Estimates, from a fitted model

Columns: ML-estimated band gap [electronvolts]; ML-estimated formation enthalpy [eV atom⁻¹]; ML-estimated average volume per atom [Å³ per atom]; ML-estimated total thermal conductivity [W/(m K)]; ML-estimated modulus of compression [gigapascals]
Cd4Co0.005GeS5.75Se0.25 2.5 -0.68 24 1.64 47
LiGe5TlO12 3.7 -1.81 12.6 2.76 100
KP5O13 7.5 -2.40 13.3 2.47 34
CuBi0.6Y1.4O4 1.9 -2.48 13.5 2.53 110
RbCuZr0.94Hf0.06Se3 0.9 -1.28 25 0.81 37
CCl0.04Br3.96 3.7 0.02 31 1.11 8.0
Mg0.08Ni0.92O [#225] 3.9 -1.38 9.2 15.3 190
KLaTl9As3Se11 1.4 -0.55 29 0.276 21
Ga2NbTe4Cl7 1.6 -0.97 29 0.88 18
Bi2O4Sm 2.6 -2.10 16.6 1.32 70
Sn0.57Bi0.43O1.9 3.0 -1.70 13.1 3.99 150
K3Rb3TmSb5S14 2.0 -0.95 29 0.69 20
KBaH3 4.3 -0.49 21 3.12 21
KYbCs2Br6 3.1 -2.15 39 0.73 16
NaSrTmTe3 2.3 -1.59 32 1.20 32
RuSi0.8Ge0.2 0.26 -0.60 13.1 6.7 200